# Neural-network predictions for possibly hypothetical materials

With an ML model of a learned potential, we obtain for amorphous La54Si30Al16 oxide a density of 4.83 g/cm³.
Calculations on amorphous In16S53Se31 with an ML model of a learned potential yield a density of 3.57 g/cm³.
Calculations on amorphous Si0.68Al0.16La0.16O1.315N0.35 with an ML model of a learned potential yield a density of 3.28 g/cm³.
With an ML model of a learned potential, we obtain for amorphous Si11Te77Se12 a density of 5.13 g/cm³.
With an ML model of a learned potential, we obtain for amorphous Ge21Sb8Se24Te47 a density of 5.07 g/cm³.
With an ML model of a learned potential, we obtain for amorphous 40.8Y2O3–40.8SiO2–18.3TiO2 (mol%) a density of 4.31 g/cm³.
Calculations on amorphous 50.9Ta2O5–21.6La2O3–27.6SiO2 (mol%) with an ML model of a learned potential yield a density of 6.09 g/cm³.
Calculations on amorphous Ta0.45Si0.35Y0.15Sc0.05O1.821N0.202 with an ML model of a learned potential yield a density of 5.35 g/cm³.
Calculations on amorphous Si0.62Al0.38O1.503N0.205 with an ML model of a learned potential yield a density of 2.53 g/cm³.
Calculations on amorphous Sb19Si11S59Te11 with an ML model of a learned potential yield a density of 3.37 g/cm³.
Calculations on amorphous Ge25Ga17S49Se9 with an ML model of a learned potential yield a density of 3.55 g/cm³.
With an ML model of a learned potential, we obtain for amorphous 68.4SiO2–21.1Al2O3–10.5Y2O3 (mol%) a density of 2.87 g/cm³.